According to ML-r²SCAN, a (10-12)-oriented surface of CrNaTe2 (space group P-3m1) has a meta-GGA (r2SCAN) adsorption energy for *H of 0.7 eV.